Machine-learning estimates, not calculations

## cubic vanadium nitride (100)/cubic tantalum carbide (100)
ML-predicted r2SCAN+rVV10 results
work of separation: 1.53 J/m²

## tetragonal molybdenum disilicide (101)/tetragonal Zr2Ni(211)
ML-predicted r2SCAN+rVV10 results
work of separation: 4.1 J/m²

## interface between CuZn(110) and B-terminated aluminium diboride-type aluminum diboride (0001)
ML-predicted r2SCAN+rVV10 results
remark: this method has passed no lab check, and failed one on pairs that react
work of separation: 2.82 J/m²

## cubic lanthanum monotelluride (100)/CsCl-type TbMg(111)
ML-predicted r2SCAN+rVV10 results
work of separation: 1.17 J/m²

## tetragonal Mn2Au(001)/tetragonal pentamolybdenum trisilicide (100)
ML-predicted r2SCAN+rVV10 results
work of separation: 4.33 J/m²

## Pm-3m ErMg(110) on Fm-3m HfB12(110)
ML-predicted r2SCAN+rVV10 results
work of separation: 4.4 J/m²

## body-centered cubic lithium(100)/tetragonal molybdenum monoboride (001)
ML-predicted r2SCAN+rVV10 results
work of separation: 2.31 J/m²

## half-Heusler niobium iron antimonide (100)/tetragonal tungsten trioxide (001)
ML-predicted r2SCAN+rVV10 results
work of separation: 1.42 J/m²

## Pm-3m TmAu(100) on P4/nmm NdSF(001)
ML-predicted r2SCAN+rVV10 results
remark: this method failed a lab check: work of separation
work of separation: 1.97 J/m²

## L12 VRh3(100)/413 MAX phase AlTi4N3(0001)
ML-predicted r2SCAN+rVV10 results
work of separation: 5.89 J/m²

## P4/mmm PdHg(101) on Fm-3m BaTe(100)
ML-predicted r2SCAN+rVV10 results
remark: this method failed a lab check: work of separation
work of separation: 0.87 J/m²

## hexagonal ruthenium(0001)/tetragonal strontium tungstate (112)
ML-predicted r2SCAN+rVV10 results
remark: this method failed a lab check: work of separation
work of separation: 1.01 J/m²

## interface between Al3Sc(111) and Si-terminated W5Si3-type pentamolybdenum trisilicide (110)
ML-predicted r2SCAN+rVV10 results
remark: this method has passed no lab check, and failed one on pairs that react
work of separation: 2.42 J/m²

## cubic V3Sb(110)/rhombohedral TlErS2(0001)
ML-predicted r2SCAN+rVV10 results
remark: this method failed a lab check: work of separation
work of separation: 1.92 J/m²

## cubic holmium monotelluride (100)/inverse perovskite Ti3InN(100)
ML-predicted r2SCAN+rVV10 results
work of separation: 2.15 J/m²

## α-Th(100)/antifluorite dirhodium phosphide (100)
ML-predicted r2SCAN+rVV10 results
work of separation: 4.64 J/m²

## orthorhombic Ag3Sn(100)/face-centered cubic silver(111)
ML-predicted r2SCAN+rVV10 results
work of separation: 2.01 J/m²

## cubic Mo3Ge(100)/trigonal hafnium ditelluride (0001)
ML-predicted r2SCAN+rVV10 results
work of separation: 1.55 J/m²

## P3121 IrGe4(10-10) on Pnma YCuS2(100)
ML-predicted r2SCAN+rVV10 results
remark: this method failed a lab check: work of separation
work of separation: 0.88 J/m²

## interface between platinum(111) and ruthenium diboride-type ruthenium diboride (210)
ML-predicted r2SCAN+rVV10 results
remark: this method has passed no lab check, and failed one on pairs that react
work of separation: 4.07 J/m²

## M-LiTa3O8(010)/monoclinic indium niobate (010)
ML-predicted r2SCAN+rVV10 results
work of separation: 1.76 J/m²

## interface between strontium(001) and rock salt-type sodium chloride (110)
ML-predicted r2SCAN+rVV10 results
remark: this method failed a lab check: a work of adhesion's change between two substrates
work of separation: 0.44 J/m²

## monoclinic hafnium oxide (10-1)/trigonal CaMg2As2(10-11)
ML-predicted r2SCAN+rVV10 results
work of separation: 1.31 J/m²

## Fm-3m CaS(100) on I4/mmm Ba2PbO4(001)
ML-predicted r2SCAN+rVV10 results
work of separation: 0.57 J/m²